Neural-network predictions.

When SrGa2Po2Se2 [Cccm, #66] (at 300 K) is calculated with ML-r²SCAN+rVV10, the isotopically pure lattice thermal conductivity is 1.30 W/(m K).